Ca7HgTe6Se2 [R3c], (11-26) surface, from the bulk band edges by ML-HSE06 hybrid DFT → valence band maximum below the vacuum level 5.2 eV
amorphous 52ZnO–42SnO2–6MgO (mol%) by ML-r2SCAN meta-GGA (remark: a learned potential made the glass) → static dielectric constant 14
MnCr2S4 [Fd-3m], (111) surface by ML-r2SCAN meta-GGA → surface energy 1.0 J/m²
1L MoS2 channel with an a-Ta2O5 dielectric by ML-r²SCAN with hybrid band edges (remark: a learned potential made the glass; this method failed a lab check) → conduction band discontinuity (barrier for electrons) 1.1 eV
Ag2MgYTb3 [P-3m1], migration of the silver vacancy, path: the easiest by ML-r²SCAN on a learned potential's paths → migration barrier 1.1 eV
AgMoAsS [P3m1] by ML-HSE06 hybrid DFT → estimated band-gap energy 0.8 eV
Ru4MnV5 [P4/mmm] by ML-r2SCAN meta-GGA → estimated band-gap energy 0.0 eV
Pt2Y3 [P4/mbm], (201) facet by ML-r2SCAN meta-GGA → vacuum work function 3.2 eV
VSi2 on AlN(10-10) by ML-r2SCAN meta-GGA → specific interfacial energy 2.7 J/m²
cubic ZrIr3 (110) deposited on cubic Sc4C3 (100) by ML-r²SCAN+rVV10 (remark: this method failed a lab check) → interface separation energy 4.0 J/m²
Rh6RuCr [P4/mmm], neutral V_Ru, Ru-rich by ML-r2SCAN meta-GGA → formation energy E_f 1.8 eV
Al9Ni3Dy [R32], (0001) facet by ML-r2SCAN meta-GGA → adsorption energy E_ads of Cl at the r2SCAN level -2.2 eV
Cd4O3Se [P-43m] by ML-r2SCAN meta-GGA → estimated band-gap energy 0.0 eV
Ni2NbTi [P4/mmm], (103) facet by ML-r2SCAN meta-GGA → surface energy 2.2 J/m²
Cr10Se7O7 [C2/m] by ML-r²SCAN, quasi-harmonic to first order → average linear CTE at room temperature (r2SCAN) 10 ppm/°C
V2SnSrO8 [C2/m] by ML-r2SCAN meta-GGA → static dielectric constant κ 10